| formula | space group | method | product of electrical resistivity ρ and carrier mean free path λ [×10⁻¹⁶ Ω m²] |
|---|---|---|---|
| AlV2Fe16Ge9N8 | I4/mmm | ML-DFT-r2SCAN | 33 |
| Ti5Rh6Ga | P4/mmm | ML-DFT-r2SCAN | 12 |